{"compound": "CdS0.3125Se0.5625Te0.125/GaSb0.3125As0.6875 on GaAs(001)", "method": "ML-HSE06 with spin–orbit coupling", "remark": "this method failed a lab check", "electron barrier from the first layer into the second [eV]": 0.60}
{"compound": "In0.0625Ga0.9375N/In0.25Ga0.75N on ZnO(10−10)", "method": "ML-HSE06 with spin–orbit coupling", "remark": "this method failed a lab check", "electron barrier from the first layer into the second [eV]": -0.42}
{"compound": "In0.25Al0.1875Ga0.5625As/Ga0.4375In0.5625P on In0.125Al0.875As(001)", "method": "ML-HSE06 with spin–orbit coupling", "remark": "this method failed a lab check", "electron barrier from the first layer into the second [eV]": 0.15}
{"compound": "Ga0.3125In0.6875P/Ge0.90625Si0.09375 on AlAs(110)", "method": "ML-HSE06 with spin–orbit coupling", "remark": "this method failed a lab check", "electron barrier from the first layer into the second [eV]": -0.10}
{"compound": "Ga0.375Al0.625N/In0.1875Al0.5625Ga0.25N on Al0.1875Ga0.8125N(10−10)", "method": "ML-HSE06 with spin–orbit coupling", "remark": "this method failed a lab check", "electron barrier from the first layer into the second [eV]": -0.63}
{"compound": "InAs/In0.8125Al0.1875As0.5P0.5 on InP(001)", "method": "ML-HSE06 with spin–orbit coupling", "remark": "this method failed a lab check", "electron barrier from the first layer into the second [eV]": 0.50}
{"compound": "GaSb/Al0.9375Ga0.0625As0.375Sb0.625 on InP(001)", "method": "ML-HSE06 with spin–orbit coupling", "remark": "this method failed a lab check", "electron barrier from the first layer into the second [eV]": -0.02}
{"compound": "Hg0.3125Zn0.6875Se0.375Te0.625/Zn0.375Mg0.625Te on CdTe(001)", "method": "ML-HSE06 with spin–orbit coupling", "remark": "this method failed a lab check", "electron barrier from the first layer into the second [eV]": 1.24}
{"compound": "In0.125Al0.75Ga0.125N/In0.0625Al0.6875Ga0.25N on GaN(10−10)", "method": "ML-HSE06 with spin–orbit coupling", "remark": "this method failed a lab check", "electron barrier from the first layer into the second [eV]": 0.11}
{"compound": "GaSb/Al0.125Ga0.875As0.75P0.25 on InAs(001)", "method": "ML-HSE06 with spin–orbit coupling", "remark": "this method failed a lab check", "electron barrier from the first layer into the second [eV]": -0.53}
{"compound": "Ga0.5In0.5As/AlP0.75As0.25 on In0.125Ga0.875As(001)", "method": "ML-HSE06 with spin–orbit coupling", "remark": "this method failed a lab check", "electron barrier from the first layer into the second [eV]": 0.16}
{"compound": "In0.5Ga0.5As0.5625P0.4375/In0.375Al0.625As0.125P0.875 on InP(110)", "method": "ML-HSE06 with spin–orbit coupling", "remark": "this method failed a lab check", "electron barrier from the first layer into the second [eV]": 0.48}
{"compound": "ZnTe0.6875S0.3125/In0.25Ga0.75As0.5625Sb0.4375 on GaAs(110)", "method": "ML-HSE06 with spin–orbit coupling", "remark": "this method failed a lab check", "electron barrier from the first layer into the second [eV]": -0.48}
{"compound": "AlSb/CdS0.75Te0.25 on ZnS0.3125Te0.6875(110)", "method": "ML-HSE06 with spin–orbit coupling", "remark": "this method failed a lab check", "electron barrier from the first layer into the second [eV]": -0.75}
{"compound": "Ga0.4375Al0.5625Sb/GaAs on InP(001)", "method": "ML-HSE06 with spin–orbit coupling", "remark": "this method failed a lab check", "electron barrier from the first layer into the second [eV]": -0.65}
{"compound": "Zn0.6875Mg0.3125S0.625Te0.375/Sn0.0625Ge0.9375 on AlP0.8125Sb0.1875(001)", "method": "ML-HSE06 with spin–orbit coupling", "remark": "this method failed a lab check", "electron barrier from the first layer into the second [eV]": -0.31}